Rough figures, taken from calculations and perturbed at random

## HfO2, mobile interstitial Zr, q = +4, monoclinic
approximate r2SCAN results
migration barrier (along [1 0 0]): 2.98 eV